These calculated values have been blurred a little, so none is exact

When a single Al atom replacing Hf and Mg substituting for Hf side by side in HfZrO4 (space group Pc) (an ordered alloy) is calculated with approximate HSE06 (remark: the host may rearrange around Al_Hf–Mg_Hf(+1); a lower state of Al_Hf–Mg_Hf(+1) may be missing; the host may rearrange around Mg_Hf(+1); a lower state of Mg_Hf(+1) may be missing), the fixed-charge binding energy for Al_Hf(0) + Mg_Hf(+1) → Al_Hf–Mg_Hf(+1) is 1.88 eV. We ran approximate HSE06 on interstitial hydrogen beside a tungsten atom occupying a hafnium site in monoclinic HfO2 (space group P21/c) (remark: some electrons of W_Hf–H_i(-2) may be the host's own) and found that its defect-pair binding energy for W_Hf(-1) + H_i(-1) → W_Hf–H_i(-2) is 0.11 eV. When a Hf atom occupying an Al site next to a vacancy on the N site in wurtzite AlN (space group P63mc) is calculated with approximate HSE06, the binding energy (positive if they attract) (Hf_Al(+1) + v_N(0) → Hf_Al–v_N(+1)) is 0.79 eV. When the Ga_Si substitutional defect in the first coordination shell of the B-on-Si substitution in diamond cubic Si (space group Fd-3m) is calculated with approximate HSE06, the charge-neutral pair binding energy is 0.56 eV. We ran approximate HSE06 on the first-neighbour pair formed by the C-on-O substitution and one Ge atom in place of a host In atom in bixbyite In2O3 (space group Ia-3) (remark: the host may rearrange around C_O–Ge_In(+5); C_O–Ge_In(+5) may not be converged; the host may rearrange around C_O(+4)) and found that its energy lowering upon pairing, C_O(+4) + Ge_In(+1) → C_O–Ge_In(+5) is -0.32 eV. We ran approximate HSE06 on Mg on B's site next to a vacancy of B in cubic BN (remark: Mg_B–v_B(+1) can rearrange into a lower defect; the host may rearrange around Mg_B–v_B(+1); Mg_B–v_B can rearrange into a lower defect) and found that its reaction energy gain for Mg_B(0) + v_B(+1) → Mg_B–v_B(+1) is 0.9 eV. We ran approximate HSE06 on the O vacancy paired with interstitial H in rhombohedral perovskite LaAlO3 (remark: the atom fills the vacancy) and found that its association energy for v_O(0) + H_i(+1) → v_O–H_i(+1) is 4.07 eV. We ran approximate HSE06 on the nearest-neighbour configuration of substitutional Ga on the Ge site and a single C atom replacing Ge in diamond-cubic Ge and found that its binding energy of the complex formed via C_Ge(0) + Ga_Ge(-1) → C_Ge–Ga_Ge(-1) is 0.07 eV. We ran approximate HSE06 on an extra F atom between lattice sites directly beside one C atom in place of a host Si atom in SiGe, ordered as zinc blende (the real alloy is random) (remark: the host may rearrange around C_Si–F_i(0); C_Si(0) can rearrange into a lower defect; F_i can rearrange into a lower defect) and found that its binding energy of the neutral pair is 0.26 eV. When Te on P's site next to interstitial H in zinc-blende GaP (space group F-43m) is calculated with approximate HSE06, the fixed-charge binding energy for Te_P(+1) + H_i(-1) → Te_P–H_i(0) is 1.06 eV. When a vacancy of Sr next to a vacancy of Sr in tetragonal SrTiO3 (space group I4/mcm) is calculated with approximate HSE06 (remark: sensitive to the host's soft mode; the perfect host can distort, which the reference lacks; the host may rearrange around v_Sr–v_Sr(0); the host may rearrange around v_Sr(0)), the binding energy for all-neutral constituents is 0.37 eV. We ran approximate HSE06 on a complex of substitutional carbon on the gallium sublattice and phosphorus in place of one nitrogen atom in wurtzite GaN (remark: C_Ga–P_N(+5) may not be converged; C_Ga–P_N can rearrange into a lower defect) and found that its binding energy for E_F pinned at the valence band's top is 2.59 eV. When B on Ga's site next to Mg on Ga's site in zinc-blende GaAs is calculated with approximate HSE06, the binding energy (positive if they attract) (Fermi level at the conduction band's bottom) is -0.14 eV. When a complex of Sc substituting for Si and a C atom at an interstitial site in 4H-SiC is calculated with approximate HSE06, the energy gain upon Sc_Si(-1) + C_i(0) → Sc_Si–C_i(-1) is 1.31 eV. We ran approximate HSE06 on Hf on Ge's site next to Hf on Ge's site in quartz-type GeO2 and found that its energy gain upon Hf_Ge(0) + Hf_Ge(0) → Hf_Ge–Hf_Ge(0) is -0.1 eV. When substitutional Mg on the Zn site paired with substitutional N on the O site at nearest-neighbour distance in InGaZnO4 (space group P2/m) (an ordered alloy) is calculated with approximate HSE06, the binding energy of the neutral pair is 0.11 eV.